Machine-learning estimates, not calculations

{"compound": "β-Ga2O3", "space_group": "C2/m", "system": "Lu on Ga's site next to Lu on Ga's site", "method": "estimated HSE06 hybrid DFT", "association energy (neutral defects, positive means attraction) [eV]": -0.01}
{"compound": "alpha-quartz GeO2", "space_group": "P3121", "system": "B on Ge's site next to interstitial H", "method": "ML-estimated HSE06 hybrid DFT", "association energy (n-type limit, EF = Ec, positive means attraction) [eV]": 0.29}
{"compound": "GaN", "system": "missing Ga atom neighboring an interstitial O atom", "method": "ML-predicted HSE06 hybrid DFT", "association energy (v_Ga^- + O_i^0 → (v_Ga-O_i)^-, positive means attraction) [eV]": 2.2}
{"compound": "zinc-blende InP", "space_group": "F-43m", "system": "Ga on P's site next to interstitial F", "method": "estimated HSE06 hybrid DFT", "association energy (neutral defects, positive means attraction) [eV]": 1.14}
{"compound": "anatase (TiO2)", "system": "F at the O position neighboring In at the Ti position", "method": "estimated HSE06 hybrid DFT", "association energy (neutral defects, positive means attraction) [eV]": 3.05}
{"compound": "hexagonal La2O3", "space_group": "P-3m1", "system": "C on La's site next to interstitial Cu", "method": "surrogate HSE06 hybrid DFT", "association energy (C_La^3- + Cu_i^+ → (C_La-Cu_i)^2-, positive means attraction) [eV]": 2.11}
{"compound": "molybdenite (MoS2)", "space_group": "P63/mmc", "system": "Ca at the Mo position neighboring an interstitial K atom", "method": "ML-HSE06 hybrid DFT", "association energy (EF = Ev + Eg/2, positive means attraction) [eV]": 0.92}
{"compound": "3C-SiC", "space_group": "F-43m", "system": "Ge at the C position neighboring an interstitial F atom", "method": "estimated HSE06 hybrid DFT", "association energy (n-type limit, EF = Ec, positive means attraction) [eV]": 0.23}
{"compound": "Si", "system": "interstitial F atom neighboring an interstitial Ni atom", "method": "ML-predicted HSE06 hybrid DFT", "association energy (F_i^- + Ni_i^0 → (F_i-Ni_i)^-, positive means attraction) [eV]": 0.36}
{"compound": "ZnO", "system": "Sr at the Zn position neighboring a missing O atom", "method": "surrogate HSE06 hybrid DFT", "association energy (neutral defects, positive means attraction) [eV]": 0.25}
{"compound": "monoclinic HfO2", "system": "Ca at the Hf position neighboring an interstitial Cr atom", "method": "ML-estimated HSE06 hybrid DFT", "association energy (n-type limit, EF = Ec, positive means attraction) [eV]": -0.31}
{"compound": "2H-WS2", "system": "La at the W position neighboring Sc at the W position", "method": "estimated HSE06 hybrid DFT", "association energy (La_W^- + Sc_W^2- → (La_W-Sc_W)^3-, positive means attraction) [eV]": -0.65}
{"compound": "zircon-type HfSiO4", "system": "Ge at the Si position neighboring an interstitial F atom", "method": "surrogate HSE06 hybrid DFT", "association energy (neutral defects, positive means attraction) [eV]": 0.21}
{"compound": "GaAs", "system": "F at the As position neighboring Si at the Ga position", "method": "ML-predicted HSE06 hybrid DFT", "association energy (p-type limit, EF = Ev, positive means attraction) [eV]": -0.27}
{"compound": "GaP", "system": "Ca at the Ga position neighboring N at the P position", "method": "estimated HSE06 hybrid DFT", "association energy (Ca_Ga^- + N_P^0 → (Ca_Ga-N_P)^-, positive means attraction) [eV]": 0.77}
{"compound": "CaF2", "space_group": "Fm-3m", "system": "Hf on Ca's site next to interstitial F", "method": "ML-estimated HSE06 hybrid DFT", "association energy (neutral defects, positive means attraction) [eV]": 6.87}
{"compound": "Ge", "system": "substitutional S impurity neighboring an interstitial Ni atom", "method": "estimated HSE06 hybrid DFT", "association energy (neutral defects, positive means attraction) [eV]": 0.46}
{"compound": "cubic Sc2O3", "space_group": "Ia-3", "system": "La on Sc's site next to Se on O's site", "method": "ML-HSE06 hybrid DFT", "association energy (La_Sc^2- + Se_O^0 → (La_Sc-Se_O)^2-, positive means attraction) [eV]": 0.66}
{"compound": "wurtzite BeO", "system": "B at the Be position neighboring Ga at the Be position", "method": "ML-HSE06 hybrid DFT", "association energy (B_Be^4- + Ga_Be^- → (B_Be-Ga_Be)^5-, positive means attraction) [eV]": -0.11}
{"compound": "bixbyite In2O3", "space_group": "Ia-3", "system": "Na at the In position neighboring an interstitial Cu atom", "method": "ML-estimated HSE06 hybrid DFT", "association energy (Na_In^0 + Cu_i^2+ → (Na_In-Cu_i)^2+, positive means attraction) [eV]": 1.95}
{"compound": "monoclinic ZrO2", "space_group": "P21/c", "system": "Ta at the Zr position neighboring an interstitial Cr atom", "method": "surrogate HSE06 hybrid DFT", "association energy (Fermi level at the host's own trapped hole's level, positive means attraction) [eV]": -0.46}
{"compound": "theta-Al2O3", "system": "N at the O position neighboring an interstitial Na atom", "method": "ML-estimated HSE06 hybrid DFT", "association energy (neutral defects, positive means attraction) [eV]": 4.73}
{"compound": "AlN", "system": "Nb at the Al position neighboring an interstitial Cl atom", "method": "ML-estimated HSE06 hybrid DFT", "association energy (neutral defects, positive means attraction) [eV]": 2.2}
{"compound": "CdTe", "system": "Na at the Cd position neighboring an interstitial F atom", "method": "surrogate HSE06 hybrid DFT", "association energy (Na_Cd^- + F_i^0 → (Na_Cd-F_i)^-, positive means attraction) [eV]": 0.32}
{"compound": "tetragonal SrTiO3", "system": "Hf at the Sr position neighboring La at the Sr position", "method": "ML-estimated HSE06 hybrid DFT", "association energy (Hf_Sr^+ + La_Sr^+ → (Hf_Sr-La_Sr)^2+, positive means attraction) [eV]": -0.14}
{"compound": "c-BN", "system": "C at the N position neighboring P at the B position", "method": "ML-predicted HSE06 hybrid DFT", "association energy (C_N^- + P_B^2+ → (C_N-P_B)^+, positive means attraction) [eV]": 2.48}
{"compound": "alpha-quartz SiO2", "system": "Ge at the Si position neighboring an interstitial N atom", "method": "ML-predicted HSE06 hybrid DFT", "association energy (Ge_Si^0 + N_i^0 → (Ge_Si-N_i)^0, positive means attraction) [eV]": 0.12}
{"compound": "rhombohedral perovskite LaAlO3", "system": "Cd at the La position neighboring N at the O position", "method": "estimated HSE06 hybrid DFT", "association energy (Cd_La^- + N_O^- → (Cd_La-N_O)^2-, positive means attraction) [eV]": 0.03}
{"compound": "C", "space_group": "Fd-3m", "system": "substitutional Al impurity neighboring an interstitial Na atom", "method": "ML-estimated HSE06 hybrid DFT", "association energy (p-type limit, EF = Ev, positive means attraction) [eV]": 0.73}
{"compound": "GaSb", "system": "Hf at the Ga position neighboring an interstitial H atom", "method": "estimated HSE06 hybrid DFT", "association energy (neutral defects, positive means attraction) [eV]": 1.26}
{"compound": "ordered Hf0.5Zr0.5O2", "space_group": "Pc", "system": "Ca at the Zr position neighboring Sr at the Hf position, ordered alloy", "method": "surrogate HSE06 hybrid DFT", "association energy (neutral defects, positive means attraction) [eV]": 0.87}
{"compound": "beta-Si3N4", "system": "Lu at the Si position neighboring P at the N position", "method": "surrogate HSE06 hybrid DFT", "association energy (Lu_Si^- + P_N^0 → (Lu_Si-P_N)^-, positive means attraction) [eV]": -0.28}